{"compound": "Li2MgPaSe4", "space_group": "I-4m2", "method": "ML-DFT-HSE06", "estimated band gap [eV]": 1.73}
{"compound": "amorphous Hf70Al21Ta9 oxide", "method": "ML-r2SCAN+rVV10", "remark": "a learned potential made the glass", "Young's modulus [GPa]": 149}